{"formula": "tetragonal Ti2NiOsSn2", "sg": "I-42d", "xc": "ML-HSE06", "predicted lowest direct bandgap including spin-orbit interaction [eV]": 0.88}
{"formula": "orthorhombic Fr2ZnS2", "sg": "Ibam", "xc": "ML-r2SCAN", "r2SCAN band gap without spin-orbit coupling [eV]": 2.80}
{"formula": "R-3m RbErS2(0001) on P212121 BaSiO3(001)", "xc": "ML-r2SCAN+rVV10", "minimum atom–atom distance between film and substrate [Å]": 2.85}
{"formula": "CaPtO3", "sg": "Cmcm", "xc": "ML-r2SCAN", "average sound speed v_avg [km s⁻¹]": 3.54}